Machine-learning estimates for materials that may not exist (not simulated directly)

[ML-r²SCAN+rVV10 shifted to the HSE06 gap] Be2CON2 in P-1: predicted absorption onset relative to the band gap = 0.480 eV
[ML-r²SCAN+rVV10 shifted to the HSE06 gap] Ca4Nb2Se9I4O6 in C2/c: predicted absorption onset relative to the band gap = 0.179 eV
[ML-r²SCAN shifted to the HSE06 gap] HfTi2O6 in R-3m, #166: predicted absorption onset relative to the band gap = 0.253 eV
[ML-r²SCAN shifted to the HSE06 gap] SrNi3O4 in P-62c, #190: predicted absorption onset relative to the band gap = 0.219 eV
[ML-r²SCAN+rVV10 shifted to the HSE06 gap] phosphorus trichloride (PCl3) in R-3, #148: predicted absorption onset relative to the band gap = 0.080 eV
[ML-r²SCAN+U+rVV10 shifted to the HSE06 gap] Tl3Fe2TcI12 in P-43m, #215: predicted absorption onset relative to the band gap = 0.106 eV
[ML-r²SCAN+U+rVV10 shifted to the HSE06 gap] CaCeIn4MoCl12 in P21/c, #14: predicted absorption onset relative to the band gap = 0.339 eV
[ML-r²SCAN shifted to the HSE06 gap] LiBaCoBr6 in F-43m, #216: predicted absorption onset relative to the band gap = 0.129 eV
[ML-r²SCAN+rVV10 shifted to the HSE06 gap] C19H17N in P21: predicted absorption onset relative to the band gap = 0.044 eV
[ML-r²SCAN+rVV10 shifted to the HSE06 gap] Os2OI8 in C2/m: predicted absorption onset relative to the band gap = 0.150 eV
[ML-r²SCAN shifted to the HSE06 gap] Ca2LaAgSe4 in P2/m: predicted absorption onset relative to the band gap = 0.966 eV
[ML-r²SCAN shifted to the HSE06 gap] Sc2Ti3(TaO4)6 in P-4, #81: predicted absorption onset relative to the band gap = 0.243 eV
[ML-r²SCAN+rVV10 shifted to the HSE06 gap] CsKPtH2 in R3m, #160: predicted absorption onset relative to the band gap = 0.115 eV
[ML-r²SCAN+rVV10 shifted to the HSE06 gap] SiTeO in P21/c: predicted absorption onset relative to the band gap = 0.418 eV
[ML-r²SCAN+rVV10 shifted to the HSE06 gap] Sn(SeO4)2 in C2/m: predicted absorption onset relative to the band gap = 0.512 eV
[ML-r²SCAN shifted to the HSE06 gap] SrCs2CuF6 in P21/c, #14: predicted absorption onset relative to the band gap = 1.049 eV